Machine-learning estimates for possibly hypothetical materials (not calculations).

ML-r²SCAN+rVV10 with HSE06 band edges gives Pn$\bar{3}$m SiC$_{2}$N$_{4}$(100) covered by I4/mcm Ni$_{2}$B(110) (remark: this method failed a lab check) a barrier height Φ$_{Bn}$ of 3.38 eV. ML-r²SCAN+rVV10 with HSE06 band edges gives Pbcm PbO(100) covered by P$\bar{3}$m1 Ta$_{2}$C(01$\bar{1}$1) (remark: this method failed a lab check) a barrier height Φ$_{Bn}$ of 0.43 eV. ML-r²SCAN+rVV10 with HSE06 band edges gives P63/mmc Cr2AlC(10-10) on F-43m TiPtGe(110) (remark: this method failed a lab check) a barrier height Φ$_{Bn}$ of 0.95 eV. ML-r²SCAN+rVV10 with HSE06 band edges gives P63/mmc Cr2AlC(0001) on I-42m Cu2ZnSiTe4(001) (remark: this method failed a lab check) a barrier height Φ$_{Bn}$ of 0.62 eV. ML-r²SCAN+rVV10 with HSE06 band edges predicts that I$\bar{4}$ ZnAl$_{2}$Se$_{4}$(100) covered by Pm$\bar{3}$n V$_{3}$Sn(111) (remark: this method failed a lab check) has a barrier height Φ$_{Bn}$ of 1.52 eV. ML-r²SCAN+rVV10 with HSE06 band edges predicts that I$\bar{4}$ Hg$_{2}$GeSe$_{4}$(210) covered by P6$_{3}$/mmc Tb(0001) (remark: this method failed a lab check; 4f levels left out) has a barrier height Φ$_{Bn}$ of -0.06 eV. ML-r²SCAN+rVV10 with HSE06 band edges predicts that F$\bar{4}$3m CdSe(110) covered by P6/mmm LaCu$_{2}$(0001) (remark: this method failed a lab check) has a barrier height Φ$_{Bn}$ of -0.26 eV. ML-r²SCAN+rVV10 with HSE06 band edges gives P4/nmm LiOH(001) covered by Pm$\bar{3}$m TmIn$_{3}$(100) (remark: this method failed a lab check; 4f levels left out) a barrier height Φ$_{Bn}$ of 0.81 eV. ML-r²SCAN+rVV10 with HSE06 band edges predicts that Fm$\bar{3}$m Mg$_{2}$Ge(111) covered by P6$_{3}$/mmc Ti(10$\bar{1}$0) (remark: this method failed a lab check) has a barrier height Φ$_{Bn}$ of 0.01 eV. ML-r²SCAN+rVV10 with HSE06 band edges predicts that I4/mmm K$_{2}$HgO$_{2}$(110) covered by Cmcm FeAl$_{6}$(100) (remark: this method failed a lab check) has a barrier height Φ$_{Bn}$ of 0.49 eV. ML-r²SCAN+rVV10 with HSE06 band edges gives Pca2$_{1}$ ZrO$_{2}$(100) covered by P6/mmm YSi$_{2}$(11$\bar{2}$0), coincidence cell 2 (remark: this method failed a lab check) a barrier height Φ$_{Bn}$ of 1.18 eV. ML-r²SCAN+rVV10 with HSE06 band edges predicts that Pca2$_{1}$ CoAsS(010) covered by Pm$\bar{3}$m ZrRu(111) (remark: this method failed a lab check) has a barrier height Φ$_{Bn}$ of 0.72 eV. ML-r²SCAN+rVV10 with HSE06 band edges gives P6$_{3}$/mmc MoS$_{2}$(0001) covered by P4/mmm MnPt(101) (remark: this method failed a lab check) a barrier height Φ$_{Bn}$ of 0.54 eV. ML-r²SCAN+rVV10 with HSE06 band edges predicts that Pbam Bi$_{2}$Al$_{4}$O$_{9}$(010) covered by Cmcm TaB(010) (remark: this method failed a lab check) has a barrier height Φ$_{Bn}$ of 0.92 eV. ML-r²SCAN+rVV10 with HSE06 band edges gives Ibam Ti6Ge5(010) on Pnma LaBO3(101), fit 3 (remark: this method failed a lab check) a barrier height Φ$_{Bn}$ of 2.38 eV. ML-r²SCAN+rVV10 with HSE06 band edges predicts that Fm-3m TiN(100) on Pnma LaYO3(001) (remark: this method failed a lab check) has a barrier height Φ$_{Bn}$ of 2.35 eV.